Estimated by a model fitted to DFT

| Crystal | Theory | Remark | Interfacial work of separation [J m-2] |
|---|---|---|---|
| CrB-type NiB(111) with a hexagonal Ho(0001) overlayer | surrogate r2SCAN+rVV10 | - | 3.68 |
| chalcopyrite MgGeAs2(110) with a hexagonal Cr2AlC(10-10) overlayer | surrogate r2SCAN+rVV10 | this method failed a lab check: work of separation | 1.23 |
| rhombohedral CdCl2(0001) with a rhombohedral ZnGeO3(0001) overlayer | surrogate r2SCAN+rVV10 | - | 0.29 |
| orthorhombic TcP3(100) with a tetragonal RbAlF4(100) overlayer | surrogate r2SCAN+rVV10 | - | 0.46 |
| Ga(010) on TaN-ended TaN(11−21) (ε-TaN structure) | surrogate r2SCAN+rVV10 | this method has passed no lab check, and failed one on pairs that react | 2.3 |
| P63/m Si3N4(11-20) on P21/c Bi2O3(010) | surrogate r2SCAN+rVV10 | - | 1.5 |
| rhombohedral MgTiO3(01-12) with a rhombohedral La4Ti3O12(0001) overlayer | surrogate r2SCAN+rVV10 | - | 1.31 |
| Pnma PtSi(100) on Cmcm ScGe(010) | surrogate r2SCAN+rVV10 | - | 2.63 |
| P-3m1 Zr5Te6(11-20) on R-3m RbLuSe2(0001) | surrogate r2SCAN+rVV10 | this method failed a lab check: work of separation | 0.31 |
| cubic SrTl(100) with a pyrite-type PdSb2(100) overlayer | surrogate r2SCAN+rVV10 | - | 1.64 |
| I4/mmm SnF4(001) on Fm-3m LiF(100) | surrogate r2SCAN+rVV10 | - | 0.11 |
| chalcopyrite AgInTe2(001) with a half-Heusler TmNiSb(100) overlayer | surrogate r2SCAN+rVV10 | - | 1.62 |
| cubic VH2(111) with an orthorhombic YSi(001) overlayer | surrogate r2SCAN+rVV10 | - | 1.59 |
| Pm-3m HoTl(111) on R-3 CrBr3(0001) | surrogate r2SCAN+rVV10 | this method failed a lab check: work of separation | 1 |
| 3C-Ag(110) with a cubic Ti2C(110) overlayer | surrogate r2SCAN+rVV10 | - | 3.1 |
| Ce(001)/Ti-terminated Ti3AlC2(0001) interface | surrogate r2SCAN+rVV10 | this method has passed no lab check, and failed one on pairs that react | 2.82 |